These calculated values have been blurred a little, so none is exact

At the approximate DFT-HSE06 level, the Nb<sub>Hf</sub>–S<sub>O</sub> pair in monoclinic HfO<sub>2</sub> (space group P2<sub>1</sub>/c) (remark: a level of Nb_Hf–S_O may be missing) shows a (+3/+1) level relative to the valence band maximum of 2.13 eV.